# Properties predicted by machine learning for real and hypothetical materials (not simulated directly)

ML-r2SCAN+rVV10 predicts that bilayer NbNi$_{2}$Te$_{3}$ (remark: this method failed a lab check) has a work of adhesion (W$_{ad}$) of 0.357 J/m².
ML-r2SCAN+rVV10 predicts that bilayer NbOsSe4 (remark: this method failed a lab check) has a work of adhesion (W$_{ad}$) of 0.366 J/m².
ML-r2SCAN+rVV10 predicts that bilayer Li$_{2}$TeO$_{3}$ (remark: this method failed a lab check) has a work of adhesion (W$_{ad}$) of 0.274 J/m².
ML-r2SCAN+rVV10 predicts that bilayer TiTeS (remark: this method failed a lab check) has a work of adhesion (W$_{ad}$) of 0.319 J/m².